Properties predicted by machine learning for real and hypothetical materials (not first-principles results):

At the ML-DFT-r2SCAN level, Al8 B2 P1 Ru2 W3 [No. 186] shows an absorption of a small sphere in water (400 to 700 nm) of 10.9 μm²/μm³. At the ML-DFT-r2SCAN level, In1 Mg2 Sn2 [No. 127] shows an absorption of a small sphere in water (400 to 700 nm) of 7.90 μm²/μm³.